Estimated by a model fitted to DFT

With estimated r2SCAN+rVV10, we obtain for MgGeP$_{2}$ (110) on Mg$_{2}$Si (110) a work of separation of 1.33 J/m². Calculations on Sb (0001) on HgPo (110) with estimated r2SCAN+rVV10 yield a work of separation of 0.51 J/m². With estimated r2SCAN+rVV10, we obtain for TaSi$_{2}$ (10$\bar{1}$0) on NdOCl (001) (remark: this method failed a lab check: work of separation) a work of separation of 0.73 J/m². Calculations on MnAs (10$\bar{1}$0) on TiRe (110) with estimated r2SCAN+rVV10 yield a work of separation of 3.01 J/m². Calculations on Fd-3m NdPt2(110) on R-3m B13C2(01-12) with estimated r2SCAN+rVV10 yield a work of separation of 3.57 J/m². Calculations on Im-3m Fe(110) on R-3c GaF3(01-12) with estimated r2SCAN+rVV10 (remark: this method failed a lab check: work of separation) yield a work of separation of 0.97 J/m². Calculations on Zr (0001) on LaCd (100) with estimated r2SCAN+rVV10 yield a work of separation of 2.31 J/m². Calculations on IrP$_{3}$ (100) on SnF$_{4}$ (001) with estimated r2SCAN+rVV10 yield a work of separation of 0.28 J/m².